A fitted model's guesses for materials that may not exist (not simulated directly).

[ML-RPBE] monoclinic VIr2F6(0 1 0) slab (space group C2/m, #12): CO adsorption energy (RPBE) = -1.2 eV
[ML-r²SCAN] a-ZrO2 with a La3Ir overlayer (remark: a learned potential made the glass): unrelaxed work of separation = 3.5 J m-2
[ML-r2SCAN+rVV10 with HSE06 band edges] TiN(110)–1L WS2 interface (remark: this method failed a lab check): electron barrier height = 0.3 eV
[ML-r2SCAN with hybrid band edges] a-Nb2O5 on a 1L MoTe2 substrate (remark: a learned potential made the glass; this method failed a lab check): conduction band step from MoTe2 to Nb2O5 = -0.3 eV
[ML-r2SCAN and r2SCAN+rVV10] monoclinic GeAsN (space group P21, #4): clamped-ion dielectric permittivity ε(∞) = 8
[ML-r2SCAN+rVV10] orthorhombic Hg3Te2S (space group Cmc21, #36) (remark: without LO-TO splitting): highest phonon wavenumber at q = 0 (without LO–TO splitting) = 252 cm^-1
[ML-r2SCAN+rVV10] Bi0.73Y0.19Zr0.08Ox glass (remark: a learned potential made the glass): energy of formation = -2.0 eV atom⁻¹
[ML-r2SCAN+rVV10] bilayer Cr3S4 (remark: this method failed a lab check): W_sep = 0.37 J m-2